# Neural-network predictions for possibly hypothetical materials

| formula | space group | system | method | E_mig [eV] |
|---|---|---|---|---|
| trigonal germanium disulfide | P3̄m1 | S diffusion via vacancies, ion charge: -2, path: the easiest | ML-r2SCAN+rVV10 on a learned potential's paths | 1.1 |